hexagonal SrNi₂Al₉ (P6/mmm), neutral Ni vacancy (V_Ni), Ni-rich limit; ML-r2SCAN; formation enthalpy 2.2 eV
monoclinic La₂Pb₂O₇ (C2/m), neutral O vacancy (V_O), O-rich limit; ML-HSE06; formation enthalpy 1.2 eV
tetragonal CoNb₂O₆ (P4₂/mnm), neutral Co vacancy (V_Co), Co-rich limit; ML-r2SCAN+U; formation enthalpy 4.5 eV
TiNb5 (P6/mmm), neutral Nb vacancy, Nb-rich; ML-r2SCAN; formation enthalpy 2.5 eV
rhombohedral LiSmO₂ (R3̄m), neutral O vacancy (V_O), O-rich limit; ML-r2SCAN; formation enthalpy 6.8 eV
monoclinic La₄Zn₂S (C2/m), neutral Zn vacancy (V_Zn), Zn-rich limit; ML-r2SCAN+rVV10; formation enthalpy 1.2 eV
Cd17Mn15N16 (I-43m), neutral N vacancy, N-rich; ML-r2SCAN; formation enthalpy 0.6 eV
Li7SbS2 (I41md), neutral S vacancy, S-rich; ML-r2SCAN+rVV10; formation enthalpy 5.0 eV
orthorhombic La₂RhPtGe₄ (Amm2), neutral La vacancy (V_La), La-rich limit; ML-r2SCAN; formation enthalpy 4.8 eV
hexagonal Y₂PdAg₃ (P6₃/m), neutral Pd vacancy (V_Pd), Pd-rich limit; ML-r2SCAN; formation enthalpy 1.9 eV
hexagonal SrIr₂In₉ (P6/mmm), neutral In vacancy (V_In), In-rich limit; ML-r2SCAN; formation enthalpy 0.9 eV
LaNi4SnO8 (Pnma), neutral Ni vacancy, Ni-rich; ML-r2SCAN; formation enthalpy 2.9 eV
tetragonal CoVN (P4/nmm), neutral N vacancy (Vac_N), N-rich limit; ML-r2SCAN; formation enthalpy 1.8 eV
monoclinic Y₃CuW₄O₁₆ (C2/c), neutral O vacancy (V_O), O-rich limit; ML-r2SCAN; formation enthalpy 4.9 eV
monoclinic CaAu₁₁Zn (C2/m), neutral Zn vacancy (V_Zn), Zn-rich limit; ML-r2SCAN; formation enthalpy 1.0 eV
cubic Na₂MoO₃(SeO₃) (P2₁3), neutral Se vacancy (V_Se), Se-rich limit; ML-r2SCAN; formation enthalpy 5.0 eV
rhombohedral YNiAl₄Si₂ (R3̄m), neutral Ni vacancy (V_Ni), Ni-rich limit; ML-r2SCAN; formation enthalpy 3.0 eV
triclinic Y₅N₄ (P1̄), neutral N vacancy (V_N), N-rich limit; ML-r2SCAN; formation enthalpy 4.4 eV
tetragonal Hf₁₂Ti₄Ge₄C₃N₉ (P4̄m2), neutral N vacancy (V_N), N-rich limit; ML-r2SCAN; formation enthalpy 2.7 eV
tetragonal Th₆NiSi₃N₂ (I4/mmm), neutral N vacancy (V_N), N-rich limit; ML-r2SCAN; formation enthalpy 3.7 eV
orthorhombic La₃Al₂GaAg₆Te₁₂ (Pmma), neutral Ag vacancy (V_Ag), Ag-rich limit; ML-r2SCAN; formation enthalpy 0.3 eV
orthorhombic CaLaSi₂ (Cmcm), neutral Ca vacancy (V_Ca), Ca-rich limit; ML-r2SCAN; formation enthalpy 2.3 eV
monoclinic BaIn₂Se₂ (P2₁/c), neutral Se vacancy (V_Se), Se-rich limit; ML-r2SCAN+rVV10; formation enthalpy 2.9 eV
Bi3Al2Si4 (Cmcm), neutral Bi vacancy, Bi-rich; ML-r2SCAN; formation enthalpy 1.3 eV